{"compound": "rhombohedral CaNbO₂ (calcium niobium oxide)", "space_group": "No. 166", "system": "(01-18) facet, from the bulk band edges", "method": "ML-DFT-HSE06", "ionization energy [eV]": 2.43}
{"compound": "hexagonal calcium (Ca)", "space_group": "No. 194", "system": "dilute Sr solute", "method": "ML-DFT-r2SCAN", "heat of solution from its element [eV]": 0.40}
{"compound": "triclinic Na₄ZnCdSi₂Te₈", "space_group": "No. 1", "method": "ML-HSE06+D3", "estimated band gap [eV]": 2.27}
{"compound": "CoAlSn2Sb3", "space_group": "Pmmm", "method": "ML-r2SCAN+rVV10", "formation energy [eV per atom]": 0.01}
{"compound": "cubic KSrNb₂S₆ (potassium strontium niobium sulfide)", "space_group": "No. 225", "system": "V_S (q = 0) center, at the S-rich extreme", "method": "ML-DFT-r2SCAN", "formation energy [eV]": 1.49}
{"compound": "orthorhombic magnesium orthosilicate (Mg₂SiO₄)", "space_group": "No. 61", "system": "(011) facet, from the bulk band edges", "method": "ML-DFT-r2SCAN", "ionization energy [eV]": 6.11}
{"compound": "triclinic Ga₈Ge₇HfO₂₈", "space_group": "No. 1", "method": "ML-DFT-HSE06", "formation energy [eV per atom]": -1.92}
{"compound": "trigonal NaLi₂RhH₆ (sodium lithium rhodium hydride)", "space_group": "No. 164", "method": "ML-DFT-r2SCAN", "remark": "without LO-TO splitting", "highest zone-center phonon [cm⁻¹]": 1973}
{"compound": "monoclinic Gd₆As₃PS₂", "space_group": "No. 12", "system": "(001) facet", "method": "ML-r2SCAN+rVV10", "work function [eV]": 3.34}
{"compound": "rhombohedral KSmSe₂ (potassium samarium selenide)", "space_group": "No. 166", "system": "N_Se center", "method": "ML-DFT-HSE06", "remark": "further charges may be stable; 4f levels left out", "transition level above valence band (0/-1) [eV]": 0.51}
{"compound": "amorphous As₇S₉₃", "method": "ML-DFT-HSE06", "remark": "a learned potential made the glass", "estimated gap without tail states [eV]": 3.23}
{"compound": "orthorhombic BeMgTe₂ (beryllium magnesium telluride)", "space_group": "No. 60", "method": "ML-r2SCAN and r2SCAN+rVV10", "electronic permittivity": 6.03}
{"compound": "orthorhombic VFe intermetallic", "space_group": "No. 51", "system": "(100) facet", "method": "ML-DFT-r2SCAN", "work function [eV]": 4.54}
{"compound": "amorphous Y₅₀As₁₈Te₃₂", "method": "ML-r2SCAN+rVV10", "remark": "a learned potential made the glass", "formation energy [eV/atom]": -1.26}
{"compound": "orthorhombic sodium chromite (NaCrO₂)", "space_group": "No. 62", "system": "(101) facet", "method": "ML-r2SCAN+rVV10", "ionization energy [eV]": 2.64}
{"compound": "Fm-3m RbF(100) on I4mm CaSrRu2Se6(110) [perovskite (100)]", "method": "ML-r2SCAN+rVV10 with HSE06 band edges", "valence offset (film less substrate) [eV]": -4.44}
{"compound": "orthorhombic K₂Zr(TeO₃)₂F₂", "space_group": "No. 64", "system": "V_O center", "method": "ML-DD-RSH-CAM", "remark": "further charges may be stable", "transition level above valence band (+1/0) [eV]": 3.68}
{"compound": "monoclinic bismuth (Bi)", "space_group": "No. 12", "system": "dilute Sr solute", "method": "ML-r2SCAN+rVV10", "heat of solution from its element [eV]": -1.65}
{"compound": "hexagonal Sr₄OI₆", "space_group": "No. 186", "method": "ML-DFT-HSE06", "estimated band gap [eV]": 4.86}
{"compound": "monoclinic PdCu₂AgAu intermetallic", "space_group": "No. 12", "method": "ML-DFT-r2SCAN", "plasma frequency [eV]": 6.64}
{"compound": "amorphous Si₁₇Ge₁₇Te₆₆", "method": "ML-DFT-r2SCAN", "remark": "a learned potential made the glass", "static dielectric constant": 16.5}
{"compound": "monoclinic CsRb₇V₈N₁₆ (cesium rubidium vanadium nitride)", "space_group": "No. 4", "method": "ML-DFT-r2SCAN", "mean lattice thermal conductivity with one isotope of each element at 300 K by the Boltzmann equation in r2SCAN [W/(m K)]": 1.51}
{"compound": "orthorhombic Cd₁₂P₂Se₉S₁₀", "space_group": "No. 25", "system": "Sc_Cd center", "method": "ML-DFT-HSE06", "remark": "further charges may be stable", "transition level above valence band (+1/0) [eV]": 1.65}
{"compound": "K2Cu9CdV6O26", "space_group": "Pm", "system": "(100) surface, from the bulk band edges", "method": "ML-r2SCAN+U", "ionization energy [eV]": 6.25}
{"compound": "P63/mmc Zn(0001) on P63mc AlN(10-10)", "method": "ML-r2SCAN+rVV10", "remark": "this method failed a lab check", "work of separation [J/m²]": 1.38}
{"compound": "HgZn3S4", "space_group": "Pmn21", "system": "(010) surface, from the bulk band edges", "method": "ML-DFT-r2SCAN", "ionization energy [eV]": 6.12}
{"compound": "amorphous Si₀.₅₄Sr₀.₂₇Sc₀.₁₉O₁.₀₁₄N₀.₄₁₄", "method": "ML-DFT-HSE06", "remark": "a learned potential made the glass", "estimated gap with tail states [eV]": 4.25}
{"compound": "Ba4In2Se5", "space_group": "R-3m", "method": "ML-DFT-r2SCAN", "electron effective mass [electron masses]": 0.54}
{"compound": "tetragonal Ba₃SrLi₄Al₄Cd₄Se₁₆", "space_group": "No. 82", "method": "ML-DFT-r2SCAN", "electronic permittivity by r2SCAN": 5.29}
{"compound": "Pnma Ir3Si4(100) on Fd-3m Ge(110), fit 2", "method": "ML-r2SCAN+rVV10", "remark": "this method failed a lab check", "work of separation [J/m²]": 2.36}
{"compound": "HfPd3 on CdTe(110)", "method": "ML-r2SCAN with HSE06 band edges", "remark": "this method failed a lab check", "electron barrier [eV]": 0.14}
{"compound": "a-Al₂O₃ with a crystalline ZrN overlayer", "method": "ML-DFT-r2SCAN", "remark": "a learned potential made the glass", "unrelaxed work of separation [J/m²]": 1.80}